formula; theory; remark; formation energy [eV/atom]
amorphous Ge22Sb21Si5Te45Se7; ML-r2SCAN+D3; a learned potential made the glass; 0.0